# Machine-learning estimates for real and hypothetical materials

Calculations on Ba₂LaAlS₅ (space group P1̄) with ML-r2SCAN+rVV10 yield a bulk modulus B of 44 GPa.

Calculations on Sc3NbMn8 (space group P1) with ML-DFT-r2SCAN yield an elastic shear modulus of 65 GPa.

Calculations on AlN(112̄0) with a Hf(0001) overlayer with ML-r2SCAN+rVV10 (remark: this method failed a lab check) yield a W_sep of 2.7 J/m^2.

With ML-r2SCAN+rVV10, we obtain for lanthanum stannate pyrochlore an estimated VBM–CBM gap of 3.5 eV.

With ML-r2SCAN+U, we obtain for Mn₃MoS₆ (space group R3) an estimated VBM–CBM gap of 0.0 eV.

Calculations on the (320) surface of MgGaAsTe (space group Pca21) with ML-r2SCAN+rVV10 yield a surface energy σ of 0.6 J/m^2.

Calculations on the (100) surface of Nd2MgGe2 (space group P4/mbm) with ML-DFT-r2SCAN yield a work function φ of 3.7 eV.

With ML-DFT-r2SCAN, we obtain for the (001) surface of Sr2VS3N (space group Pnma) (from the bulk band edges) an ionization potential (IP) of 4.7 eV.

Calculations on β-Al₀.₅In₀.₅GaO₃/β-Al₀.₅In₀.₂₅Ga₁.₂₅O₃, strained to β-Ga₂O₃ (2̄01) with an ML model of a dielectric-dependent hybrid+SOC (remark: this method failed a lab check) yield a CBO (β-Al₀.₅In₀.₂₅Ga₁.₂₅O₃ − β-Al₀.₅In₀.₅GaO₃) of 0.2 eV.

Calculations on Na₂O(111) with a Pt(001) overlayer with ML-r2SCAN+rVV10 with HSE06 band edges yield a Schottky barrier to the conduction band of 2.6 eV.

With ML-DFT-r2SCAN, we obtain for the V_O⁰ defect in Ti₂BO (space group P6₃/mmc) (O-rich limit) a formation enthalpy of 5.9 eV.

Calculations on Rb₂NiTeO₆ (space group P3̄m1) with ML-DFT-HSE06 yield an estimated VBM–CBM gap of 3.5 eV.

Calculations on Cu3(AsO4)2 (space group Pmc21) with ML-DFT-r2SCAN yield an effective mass of holes of 7 m0.

With ML-DFT-r2SCAN, we obtain for Ca₂La₂CuSbAs₂ (space group R3m) an elastic shear modulus of 34 GPa.

Calculations on V₃Rh₂Pt (space group Imma) with ML-DFT (LDA) yield a bulk modulus B of 276 GPa.

Calculations on amorphous Y0.8Al0.2O1.5 on InGaAs2 with ML-r2SCAN with hybrid band edges (remark: a learned potential made the glass; this method failed a lab check) yield a CBO (Y₀.₈Al₀.₂O₁.₅ − InGaAs₂) of 2.8 eV.